| formula | space group | functional | remark | result |
|---|---|---|---|---|
| Sc₃Si₅/3C-SiC(110) Schottky contact | - | ML-r²SCAN with HSE06 band edges | this method failed a lab check | electron barrier 0.46 eV |
| trigonal AgCrF₆Pd | P-31c | ML-HSE06 | - | electronic permittivity 2.96 |
| cubic Sc₁₂TeTi₆(211) surface | Im-3 | ML-r2SCAN | - | surface energy 1.33 J/m2 |
| amorphous Al47Sc26Si22Sr5 oxide | - | ML-r2SCAN | a learned potential made the glass | formation energy -3.24 eV/atom |
| hexagonal B₃Zr | P-62m | ML-r2SCAN | - | mean linear thermal expansion at 300 K 5.4 ppm/K |
| triclinic Ag₂CaS₂Se₂Si | P-1 | ML-r²SCAN+rVV10 | - | mean electron mass 0.262 m_e |
| rhombohedral F₁₂Fr₂K₃Rb₄Tl₃ | R3 | ML-r2SCAN | - | hole mass 4.4 m_e |
| amorphous Ge₁₉Sb₅S₇₆ (at.%) | - | an ML model of a learned potential | - | density 2.50 g/cm³ |
| Cu2Sb on O-terminated diamond(001) | - | ML-r²SCAN with HSE06 band edges | this method failed a lab check | electron barrier 3.01 eV |
| amorphous Si9Ge2Te89 | - | ML-r²SCAN with HSE06's shift | a learned potential made the glass; this method failed a lab check | predicted Tauc gap 0.61 eV |
| CdSe0.125Te0.875/Hg0.125Zn0.375Cd0.5Te on CdTe(001) | - | ML-HSE06+SOC | this method failed a lab check | hole barrier from the first layer into the second -0.17 eV |
| P63/mmc Ti(0001) on Pna21 CdP2(010), fit 2 | - | ML-r²SCAN+rVV10 | this method failed a lab check | work of separation 2.73 J/m² |